Calculated results with some random noise added

Compound	Case	Functional	Remark	(+/−) thermodynamic transition level above the valence band edge [eV]
theta-aluminium oxide	Mg_Al–v_Al complex	approximate HSE06	the host may rearrange around Mg_Al–v_Al(+1); Mg_Al–v_Al can rearrange into a lower defect	0.78